Machine-learning estimates, not calculations

formula  functional  remark  work of separation [J/m²]
P6/mmm YCo5(11-21) on Pnnm Pd2B(010)  ML-estimated r2SCAN+rVV10  -  3.59
cubic Au(100)/tetragonal CuPN₂(101) interface  ML-estimated r2SCAN+rVV10  this method failed a lab check: work of separation  2.01
cubic LuMg(110)/rhombohedral RbNdO₂(0001) interface  ML-estimated r2SCAN+rVV10  this method failed a lab check: work of separation  0.26
Pm-3m Ni3Si(110) on I4/mcm Hf2Ge(112)  ML-estimated r2SCAN+rVV10  -  4.4
cubic RbH(100)/tetragonal ZnIn₂Se₄(100) interface  ML-estimated r2SCAN+rVV10  -  0.23
Pm-3m Ti3InN(111) on P63/mmc MoS2(0001)  ML-estimated r2SCAN+rVV10  this method failed a lab check: work of separation  1.39
cubic LaB₆(111)/trigonal CaMg₂N₂(0001) interface  ML-estimated r2SCAN+rVV10  this method failed a lab check: work of separation  1.24
cubic NdSb(100)/tetragonal NbP(101) interface  ML-estimated r2SCAN+rVV10  -  1.75